Machine-learning estimates, not calculations

estimated hybrid DFT (HSE06) gives Ga on O's site next to interstitial Be in alpha-quartz SiO2 (P3221) (remark: shallow levels aren't counted) a (+1/-1) level's depth below the conduction band minimum of 1.36 eV.

ML-predicted hybrid DFT (HSE06) gives the indium-nickel pair (In<sub>Ga</sub>–Ni<sub>Ga</sub>) in β-Ga<sub>2</sub>O<sub>3</sub> (C2/m, no. 12) a binding energy E<sub>b</sub> (In<sub>Ga</sub>[0] + Ni<sub>Ga</sub>[0] -> (In<sub>Ga</sub>-Ni<sub>Ga</sub>)[0], positive = bound) of -0.01 eV.

ML-estimated hybrid DFT (HSE06) predicts that the vacancy-carbon pair (v<sub>N</sub>–C<sub>i</sub>) in AlN has a binding energy E<sub>b</sub> (v<sub>N</sub>[+1] + C<sub>i</sub>[0] -> (v<sub>N</sub>-C<sub>i</sub>)[+1], positive = bound) of 2.42 eV.

ML-predicted hybrid DFT (HSE06) gives the hafnium-phosphorus pair (Hf<sub>Zr</sub>–P<sub>Zr</sub>) in monoclinic ZrO<sub>2</sub> (P2<sub>1</sub>/c, no. 14) a binding energy E<sub>b</sub> (Hf<sub>Zr</sub>[0] + P<sub>Zr</sub>[-3] -> (Hf<sub>Zr</sub>-P<sub>Zr</sub>)[-3], positive = bound) of 0.06 eV.